# Values estimated by a neural network (not simulated directly)

[ML-r2SCAN] Cs2KNpF6 [R-3m]: ΔEf = -3.4 eV/atom